Calculated results with some random noise added

approximate HSE06 predicts that P on Ge's site next to P on Ge's site in diamond-cubic Ge (space group Fd-3m) has a (0/+) level relative to the valence band maximum of 0.38 eV.
approximate HSE06 gives the selenium-gallium pair (Se(As)–Ga(As)) in GaAs an acceptor ionization energy (-/0) of 0.22 eV.
approximate HSE06 gives C on O's site next to Zr on In's site in bixbyite In2O3 (space group Ia-3) (remark: C_O–Zr_In(+7) may not be converged; the host may rearrange around C_O–Zr_In(+5); C_O–Zr_In(+5) may not be converged) a (5+/7+) level relative to the valence band maximum of 0.52 eV.
approximate HSE06 predicts that the carbon-carbon pair (C(i)–C(i)) in Si (remark: at or just beyond a band edge in HSE06) has a (0/+) level relative to the valence band maximum of 0.11 eV.
approximate HSE06 gives the hydrogen-vacancy pair (H(i)–Va(O)) in rutile TiO2 (space group P42/mnm, #136) (remark: sensitive to the host's soft mode; v_O–H_i(+3) may not be converged; the atom fills the vacancy) a (+/3+) level relative to the valence band maximum of 2.82 eV.
approximate HSE06 gives the silicon-lutetium pair (Si(Hf)–Lu(Hf)) in monoclinic HfO2 (space group P21/c, #14) (remark: some electrons of Lu_Hf–Si_Hf(-2) may be the host's own; some electrons of Lu_Hf–Si_Hf(-3) may be the host's own) a (3-/2-) level relative to the valence band maximum of 5.36 eV.
approximate HSE06 gives a vacant germanium site in zincblende SiGe (alloy in an ordered configuration) (remark: v_Ge(+1) can rearrange into a lower defect; v_Ge(0) can rearrange into a lower defect; at or just beyond a band edge in HSE06) a (0/+) level relative to the valence band maximum of -0.29 eV.
approximate HSE06 predicts that the vacancy-gallium pair (Va(O)–Ga(Al)) in theta-Al2O3 (space group C2/m, #12) has a (2-/-) level relative to the valence band maximum of 6.79 eV.
approximate HSE06 gives carbon incorporated on the oxygen sublattice in monoclinic Ga2O3 (remark: C_O(+5) may not be converged) a (4+/5+) level relative to the valence band maximum of 0.91 eV.
approximate HSE06 predicts that the hydrogen-molybdenum pair (H(i)–Mo(W)) in 2H-WSe2 has a (0/+) level relative to the valence band maximum of 1.04 eV.
approximate HSE06 gives the scandium-lanthanum pair (Sc(Hf)–La(Hf)) in monoclinic HfZrO4 (space group Pc, #7) (alloy in an ordered configuration) (remark: the host may rearrange around La_Hf–Sc_Hf(+2); the host may rearrange around La_Hf–Sc_Hf(+1)) a (+/2+) level relative to the valence band maximum of 0.09 eV.
approximate HSE06 predicts that F on C's site next to Ti on Si's site in 4H-SiC (space group P63mc) has an acceptor ionization energy (-/0) of 2.01 eV.